ML estimates for known or invented materials.

We ran ML-r²SCAN on paired Pd-on-Sn and Sn-on-Pd antisites in ErPdSn (P-62m) (charge: 0) and found that its swap energy ΔE_swap for two nearby atoms is 1.51 eV.
When Y11AlGaPdF41 (P-1) is calculated with ML-r²SCAN, the effective mass of a hole (m*h) is 39 m_0.
When GaSb/In0.6875Ga0.3125As0.5P0.5 on InP(001) is calculated with ML-HSE06+SOC (remark: this method failed a lab check), the valence band offset ΔEv (positive if lower in the second layer) is 1.01 eV.
We ran ML-HSE06+SOC on the junction between Al0.1875In0.8125As and AlSb0.5As0.5, (001) orientation, at the in-plane lattice constant of Zn0.375Cd0.625Se (remark: this method failed a lab check) and found that its valence band offset ΔEv (positive if lower in the second layer) is -0.02 eV.
When a-Sb-Te-As (39 at.% Te and 21 at.% As, balance Sb) is calculated with ML-r2SCAN+rVV10 (remark: a learned potential made the glass), the density is 5.81 g/cc.
When a-Tb0.8Si0.2O1.16N0.29 on top of WSe2 monolayer is calculated with ML-r2SCAN with hybrid band edges (remark: a learned potential made the glass; this method failed a lab check; 4f levels left out), the ΔEc (insulator relative to the semiconductor) is 2.46 eV.
We ran ML-r²SCAN on a-SiO2 with a Lu3Sc overlayer (remark: a learned potential made the glass) and found that its work per unit area to separate the interface without relaxation is 3.91 J/m^2.
When a-HfO2 with a W3Sr overlayer is calculated with ML-r²SCAN (remark: a learned potential made the glass), the work per unit area to separate the interface without relaxation is 2.35 J/m^2.